* Ba₉Sr₂Ca₄Sb₉ in P6₃/mcm, no. 193: ML-r2SCAN+rVV10 energy of formation -1.24 eV per atom
* SrYNb₂O₃N₃ in P1, no. 1: ML-hybrid DFT (HSE06) (remark: without LO-TO splitting) top optical phonon 921 cm⁻¹